Q: What does ML-r2SCAN meta-GGA give for Al<sub>2</sub>Ti<sub>2</sub>SnSi<sub>2</sub>O<sub>13</sub> (space group #149)?
A: The static dielectric constant is 12.

Task: estimate the ML-r2SCAN+U and HSE06 result for NiHfTiO<sub>5</sub> (space group #62).
Answer: static dielectric constant 16

Q: What does ML-r2SCAN meta-GGA give for Cd<sub>2</sub>ScTaO<sub>6</sub> (space group #14)?
A: The static dielectric constant is 49.

Q: What does ML-r2SCAN meta-GGA give for BaSnV<sub>2</sub>O<sub>8</sub> (space group #147)?
A: The static dielectric constant is 11.

Task: estimate the ML-r2SCAN+U+rVV10 and HSE06 result for FeAs2F8 (space group P-1).
Answer: static dielectric constant 6.5

Task: estimate the ML-r2SCAN meta-GGA result for MgZrNi<sub>2</sub>Bi<sub>2</sub> (space group #122).
Answer: static dielectric constant 29

Task: estimate the ML-r2SCAN meta-GGA result for Y<sub>2</sub>TeO<sub>6</sub> (space group #148).
Answer: static dielectric constant 12

Q: What does ML-r2SCAN meta-GGA give for Cd2(CS3)F2 (space group Pbcn)?
A: The static dielectric constant is 9.

Task: estimate the ML-HSE06 hybrid DFT result for Mg<sub>3</sub>Zn<sub>3</sub>Cd<sub>3</sub>Sb<sub>4</sub>O<sub>15</sub> (space group #2).
Answer: static dielectric constant 10

Task: estimate the ML-HSEsol result for In3AlP4 (space group Pmn21).
Answer: static dielectric constant 11

Q: What does ML-r2SCAN meta-GGA give for Ho2NiMnO6 (space group P21/c)?
A: The static dielectric constant is 17.

Task: estimate the ML-r2SCAN meta-GGA result for BaO<sub>2</sub> (space group #136).
Answer: static dielectric constant 15

Q: What does ML-r2SCANh give for Th<sub>3</sub>InSi<sub>6</sub>N<sub>13</sub> (space group #130)?
A: The static dielectric constant is 17.

Q: What does ML-PBEsol+U give for Ba<sub>3</sub>V<sub>4</sub>As<sub>2</sub>O<sub>18</sub> (space group #8)?
A: The static dielectric constant is 13.

Q: What does ML-r2SCAN meta-GGA give for TiMnPtAl (space group #216)?
A: The static dielectric constant is 49.

Q: What does ML-r2SCAN0 give for Sr2RuSbO6 (space group P21/c)?
A: The static dielectric constant is 15.

Q: What does ML-r2SCAN and r2SCAN+rVV10 give for RbInAl<sub>2</sub>Br<sub>8</sub> (space group #148)?
A: The static dielectric constant is 10.

Q: What does ML-r2SCAN and r2SCAN+rVV10 give for Ta2CdGa4I6Cl10 (space group P4/mnc)?
A: The static dielectric constant is 12.

Task: estimate the ML-r2SCAN and HSE06 result for spinel ZnCr<sub>2</sub>Se<sub>4</sub>.
Answer: static dielectric constant 11

Task: estimate the ML-r2SCAN and r2SCAN+rVV10 result for AgGaS (space group P21/c).
Answer: static dielectric constant 17

Q: What does ML-r2SCAN meta-GGA give for NaAl<sub>2</sub>InAg<sub>2</sub>Se<sub>6</sub> (space group #166)?
A: The static dielectric constant is 14.

Task: estimate the ML-DFT (PBEsol) result for Ba<sub>2</sub>TaO<sub>5</sub> (space group #2).
Answer: static dielectric constant 16

Task: estimate the ML-r2SCAN meta-GGA result for Tl3Nb3WO12 (space group P1).
Answer: static dielectric constant 80

Q: What does ML-r2SCAN meta-GGA give for C<sub>16</sub>H<sub>13</sub>ClOS (space group #9)?
A: The static dielectric constant is 3.9.